These calculated values have been blurred a little, so none is exact

approximate HSE06 predicts that the W_Hf-O_i associate in baddeleyite-type HfO2 has an E_bind for W_Hf^{•} + O_i′′ → (W_Hf-O_i)′ (energy released on pairing) of 0.66 eV.